Surrogate-model predictions

Compound & Theory & Remark & Ideal work of separation (W_sep) [J m-2] \\
\hline
orthorhombic Cu₃Ge(001)/tetragonal AgGaSe₂(110) junction & estimated r²SCAN+rVV10 & this method failed a lab check: work of separation & 1.11 \\
tetragonal Ni₃P(100)/D03 LaMg₃(110) junction & estimated r²SCAN+rVV10 & - & 2.95 \\